a bilayer of TaNbS4 was studied in ML-r²SCAN+rVV10 (remark: this method failed a lab check), where its work of separation W_sep equals 0.368 J m⁻².
bilayer Cu2Ga4S3Br2 was studied in ML-r²SCAN+rVV10 (remark: this method failed a lab check), where its work of separation W_sep equals 0.275 J m⁻².
Within ML-r²SCAN+rVV10, a bilayer of OsO2 (remark: this method failed a lab check) is found to have a work of separation W_sep of 0.464 J m⁻².
Within ML-r²SCAN+rVV10, a bilayer of TaPd2Te3 (remark: this method failed a lab check) is found to have a work of separation W_sep of 0.367 J m⁻².
a bilayer of CuO was studied in ML-r²SCAN+rVV10 (remark: this method failed a lab check), where its work of separation W_sep equals 0.481 J m⁻².
a bilayer of CrAgP2Se6 was studied in ML-r²SCAN+rVV10 (remark: this method failed a lab check), where its work of separation W_sep equals 0.262 J m⁻².
Within ML-r²SCAN+rVV10, a bilayer of NbOsTe4 (remark: this method failed a lab check) is found to have a work of separation W_sep of 0.374 J m⁻².
a bilayer of ITe3 was studied in ML-r²SCAN+rVV10 (remark: this method failed a lab check), where its work of separation W_sep equals 0.322 J m⁻².